Estimates, from a fitted model

# ML-estimated mean atomic volume [Å³]; ML-estimated thermal expansion coefficient [10⁻⁶/K]; ML-estimated Young's modulus [GPa]; ML-estimated thermal conductivity [W m⁻¹ K⁻¹]; ML-estimated characteristic Debye temperature [K]
Y₅Si₀.₇₅Sb₂.₂₅: 26.7 12.1 105 1.22 270
CuFeHo₂O₅ (copper iron holmium oxide): 12.39 7.3 146 3.33 381
Co₀.₉₆Ta₃Se₀.₃S₅.₇: 17.32 11.4 142 3.15 301
BaPr₂MnTe₅ (barium praseodymium manganese telluride): 32.3 16.3 54 0.70 176
Dy₂S (dysprosium sulfide): 24.4 12.2 100 9.8 256
TmFe4Hg: 15.38 13.1 147 11.9 297
LuRu5O8: 10.99 7.8 200 5.5 434
Sr₁.₇₆₄H₂.₅₂₉I₀.₉₄Br₀.₀₆: 20.8 22.1 51 1.79 253
Ta₀.₉₅Mo₀.₀₅Se₂Br₂: 26.9 21.9 31.0 1.42 149
YMgAgS3 (Cmcm): 20.7 13.3 77 1.27 295
Ge₂IrMo₂ (Pnnm): 15.16 9.2 233 6.6 325
Ti2TlOBr2 (Cmcm): 21.8 18.5 54 1.22 183
Hf-Ga-Ni-Al compound Hf₃GaNiAl₂: 17.39 9.6 204 13.3 338
Pr₂SrRuO₆ (praseodymium strontium ruthenium oxide): 13.86 9.7 140 1.96 376
Mo₂O₈RbTl: 17.51 22.8 33.1 1.53 205
Cd₂F₁₀Fe₂H₂O: 12.07 14.7 63 2.04 329
KBiPd₂O₄ (potassium bismuth palladium oxide) (P4/nmm): 15.02 14.5 83 3.00 272
RbMnCuF₆ (rubidium manganese copper fluoride) (Fd-3m): 14.46 18.4 48.7 1.59 268
Sr3Sc2Co2S2O5: 15.26 12.5 129 2.55 351
Ga₂Ge₃Li₂O₁₀: 11.13 6.8 137 5.4 502
As₂Br₂ORh₂Sr₂: 22.5 17.9 63 2.25 197
V-Ag-Sn compound VAg₂Sn: 17.67 17.4 77 13.3 193
Sr₂Co₅O₆ (strontium cobalt oxide): 13.19 13.1 123 3.33 364
LuH₆Nd₃C₆N₆O₃: 11.31 14.1 73 2.17 337
Na0.47Bi0.47Ba0.06Ti0.9V0.1O3: 12.14 9.2 135 1.41 418
Ga₀.₉P₀.₁Sb₂H₁₅C₅Cl₄: 14.05 28.7 10.6 1.27 185
Yb-Sn compound Yb₅Sn₃: 29.2 16.8 68 1.37 192
BaFeO₆Si₂: 13.35 10.0 102 2.18 432
Cr2F3: 12.67 14.1 64 3.08 349
Ce2Si3Ag: 21.7 12.4 122 1.92 315
Zr-Fe compound Zr₆Fe₇: 16.27 9.0 143 15.2 357
CuTe3: 27.5 13.8 48.0 6.6 188